Estimates for ideal, clean interfaces

Ca (111) on top of LaGaO3 (100) (orthorhombic perovskite structure) by estimated r2SCAN+rVV10 (remark: this method failed a lab check: a work of adhesion's change between two substrates) -> work of separation 2 J/m²
Zr (10-11)/cubic GeTe (100) interface by estimated r2SCAN+rVV10 (remark: this method failed a lab check: work of separation) -> work of separation 2.9 J/m²
Bi2OS2 (001)/BaTe3 (001) interface by estimated r2SCAN+rVV10 -> work of separation 0.2 J/m²
Fm-3m Co(110) on Cmcm ZrSi2(021) by estimated r2SCAN+rVV10 -> work of separation 4.1 J/m²
LiO (11-20)/cubic CuI (110) interface by estimated r2SCAN+rVV10 -> work of separation 0.5 J/m²
LuS (100)/HfB2 (0001) interface by estimated r2SCAN+rVV10 -> work of separation 3.4 J/m²
P6/mmm HfB2(10-11) on I4/mmm MoSi2(110) by estimated r2SCAN+rVV10 -> work of separation 3.8 J/m²
PtGe2 (110)/ScGe2 (021) interface by estimated r2SCAN+rVV10 -> work of separation 1.8 J/m²